# Estimates from a network trained on simulations

ML-r²SCAN gives Ba₅Si₈O₂₁ (No. 9) a vib. free energy (298 K) of 56 meV per atom. ML-r²SCAN+rVV10 predicts that the In-Zr compound In₅Zr₃ (No. 140) has a vib. free energy (298 K) of -45 meV per atom. ML-r²SCAN+U predicts that the barium mercury palladium fluoride Ba₄HgPd₃F₁₆ (No. 36) has a vib. free energy (298 K) of -11 meV per atom. ML-r²SCAN+rVV10 gives K2CrP2S7 (C2) a vib. free energy (298 K) of -5 meV per atom. ML-r²SCAN predicts that the Hf-Co-Zn compound HfCoZn (No. 139) has a vib. free energy (298 K) of -24 meV per atom. ML-r²SCAN+rVV10 predicts that Al3In2As5Se15S5 (P31m) has a vib. free energy (298 K) of -28 meV per atom. ML-r²SCAN gives Y₂CuB₈O₁₆ (No. 14) a vib. free energy (298 K) of 98 meV per atom. ML-r²SCAN predicts that murdochite-type Mg₆MnO₈ has a vib. free energy (298 K) of 61 meV per atom. ML-r²SCAN gives the hafnium titanium nitride Hf₂TiN₄ (No. 63) a vib. free energy (298 K) of 44 meV per atom. ML-r²SCAN predicts that Dy3NiInSe7 (C2/c) has a vib. free energy (298 K) of -44 meV per atom. ML-r²SCAN+rVV10 gives K(O₂)₄ (No. 10) a vib. free energy (298 K) of 14 meV per atom. ML-r²SCAN predicts that Fr2KMn(CLu)6 (P21/c) has a vib. free energy (298 K) of -7 meV per atom. ML-r²SCAN gives the zinc indium copper germanide ZnIn₇Cu₂Ge₅ (No. 12) a vib. free energy (298 K) of -55 meV per atom. ML-r²SCAN gives Ag₂SbBO₄ (No. 82) a vib. free energy (298 K) of 26 meV per atom. ML-r²SCAN+U predicts that the tantalum vanadium indium oxide TaV₄In₃O₁₄ (No. 15) has a vib. free energy (298 K) of 36 meV per atom. ML-r²SCAN+rVV10 predicts that ZnAl₂Te₂S₂ (No. 5) has a vib. free energy (298 K) of -11 meV per atom.